Crystal; Space group; Functional; Modulus of rigidity (G) [GPa]
TaSb6Ga; Fm-3m; ML-DFT (r2SCAN); 33.6